Estimated by a model fitted to DFT

With surrogate DFT (r2SCAN), we obtain for interstitial silicon diffusion in wurtzite AlN (P63mc, #186) (q=+2) a migration barrier of 1.27 eV.
With ML-estimated hybrid DFT (HSE06), we obtain for P on Si's site next to interstitial K in 4H-SiC (P63mc) (remark: shallow levels aren't counted) a (2+/0) thermodynamic transition level above the valence band edge of 2.77 eV.